Estimated by a model fitted to DFT

crystal; space group; system; theory; remark; result
HfZrO4; Pc; nearest-neighbour configuration of the Li-on-Hf substitution and As at a site normally held by O, an ordered alloy; surrogate HSE06; -; neutral-state association energy 6.05 eV
fluorite CaF2; -; Sc on Ca moving with a neighbouring V_Ca in the -1 charge state; ML-predicted HSE06; -; migration energy 2.37 eV
wurtzite GaN; -; Mn_Ga-Cl_i complex; ML-HSE06; -; binding energy (positive if they attract) (Mn_Ga(+1) + Cl_i(+1) → Mn_Ga–Cl_i(+2)) 0.39 eV
monoclinic HfO2; -; interstitial Be atom adjacent to the Y_Hf substitutional defect; surrogate HSE06; shallow levels aren't counted; distance of the +1/-1 level below the conduction band 1.11 eV
α-Al2O3; -; K on the Al sublattice and N at an interstitial site side by side; ML-estimated HSE06; shallow levels aren't counted; CBM-referenced depth of ε(+2/+1) 7.17 eV
wurtzite ZnO; P63mc; extra H atom between lattice sites adjacent to the Co_i defect; estimated HSE06; -; charge-conserving binding energy for Co_i(+2) + H_i(+1) → Co_i–H_i(+3) -0.87 eV
β-Si3N4; -; Sc on Si's site next to interstitial H; ML-HSE06; -; energy gain upon Sc_Si(-1) + H_i(-1) → Sc_Si–H_i(-2) -0.18 eV
LiTaO3; R3c; interstitial Au atoms in charge state -1, rhombohedral; ML-estimated HSE06; -; migration barrier 1.1 eV
diamond; -; O on C's site next to interstitial C; ML-estimated HSE06; -; binding energy (positive if they attract) (Fermi level at mid-gap) 5.34 eV
MgO; Fm-3m; interstitial tellurium diffusion, rock-salt, charge +2; ML-r2SCAN; -; migration energy 1.47 eV
TiC; Fm-3m; vacancy-mediated Nb diffusion, rock-salt, on C's site, paired with a vacancy of C; estimated r2SCAN; -; diffusion barrier 4.84 eV
GeO2; -; Cd_i^0, α-quartz; estimated HSE06; -; energy barrier for diffusion (excluding formation) 0.43 eV
hexagonal La2O3; -; As_La-F_O pair; ML-HSE06; -; binding energy associated with As_La(-4) + F_O(-1) → As_La–F_O(-5) 1.02 eV
rutile TiO2; -; substitutional Fe on the Ti site adjacent to the O vacancy; estimated HSE06; shallow levels aren't counted; thermodynamic charge transition level (+1/0) from the valence band 2.91 eV
β-Ga2O3; -; one Ti atom in place of a host Ga atom as a nearest neighbour of an interstitial Na atom; estimated HSE06; -; binding energy (positive if they attract) (Fermi level at the host's own trapped hole's level) -0.35 eV
InP; -; Cd atom at an interstitial site [+2], zinc-blende; estimated HSE06; -; kinetic barrier to long-range diffusion 0.87 eV
4H-SiC; P63mc; 1NN complex of a single Ga atom replacing Si with one Pt atom in place of a host C atom; estimated HSE06; -; binding energy for Ga_Si(-1) + Pt_C(+2) → Ga_Si–Pt_C(+1) 1.68 eV
monoclinic ZrO2; -; Ga on Zr's site next to interstitial O; ML-estimated HSE06; -; binding energy of the +1 complex 1.36 eV
α-quartz SiO2; -; Ga on the Si sublattice directly beside Na substituting for Si; ML-predicted HSE06; -; binding energy (positive if they attract) (Ga_Si(-1) + Na_Si(-1) → Ga_Si–Na_Si(-2)) 0.26 eV
wurtzite AlN; -; nearest-neighbour configuration of an interstitial Na atom and Mn at an interstitial site; surrogate HSE06; shallow levels aren't counted; location of ε(+3/+2) above the valence band edge 1.46 eV
germanium; -; Cu substituting for Ge next to a Sb atom occupying a Ge site; estimated HSE06; shallow levels aren't counted; distance of the 0/-2 level below the conduction band 0.42 eV
cubic BAs; F-43m; As monovacancy in the first coordination shell of one F atom in an interstitial position; ML-predicted HSE06; -; reaction energy gain for v_As(0) + F_i(-1) → v_As–F_i(-1) 2.37 eV
sinoite (Si2N2O); -; In atom occupying a Si site paired with P substituting for N; estimated HSE06; shallow levels aren't counted; (0/-1) level measured from the valence band maximum 2.28 eV
InGaAs2; P-4m2; Hf migration by the interstitial mechanism, ordered zinc-blende, charge +2; estimated HSE06; -; migration barrier 1.23 eV